# Predictions of a model fitted to DFT for real and hypothetical materials (not simulated directly)

ML-r²SCAN+rVV10 with HSE06 band edges predicts that S vacancy in KTbS2 (R-3m) (remark: further charges may be stable; 4f levels left out) has an ε(+1/0) − Ev of 2.8 eV.

ML-HSE06+SOC predicts that the CdS–Al0.6875In0.3125As heterointerface grown on CdS(001) (remark: this method failed a lab check) has a conduction band step from the first layer to the second layer of 0.9 eV.